Machine-learning estimates, not calculations

ML-estimated HSE06 predicts that O on the N site next to Y substituting for Si in β-Si3N4 in P63/m has a binding energy (Fermi level at the conduction band's bottom) of -0.59 eV. ML-predicted HSE06 gives B on Zn's site next to Hf on Zn's site in zinc-blende ZnSe a charge-conserving binding energy for B_Zn(+1) + Hf_Zn(+2) → B_Zn–Hf_Zn(+3) of -0.44 eV. ML-HSE06 predicts that P on N's site next to interstitial Na in wurtzite GaN has a binding energy evaluated at the conduction band's bottom of 0.22 eV. estimated HSE06 gives Si replacing an As atom next to Y substituting for Ga in CuAu-type InGaAs2 (an ordered alloy) a complex binding energy for total charge 0 of 0.1 eV. ML-predicted HSE06 gives the W_Al-V_Al pair, q = 0 in AlAs in F-43m (zinc-blende) a kinetic barrier to long-range diffusion of 2.24 eV. ML-estimated HSE06 predicts that a P atom occupying an O site paired with Zn replacing a Si atom in Si2N2O in Cmc21 (remark: shallow levels aren't counted) has a ε(-1/-2) referenced to the valence band edge of 3.34 eV. ML-estimated HSE06 gives a single La atom replacing Be as a nearest neighbour of Y at a site normally held by Be in wurtzite BeO in P63mc a binding energy (positive if they attract) (Fermi level at the valence band's top) of -0.71 eV. ML-estimated r2SCAN gives Ni migration by the vacancy mechanism in Ge in Fd-3m (diamond-cubic, on Ge's site, paired with a vacancy of Ge, charge 0) a rate-limiting migration barrier of 0.98 eV.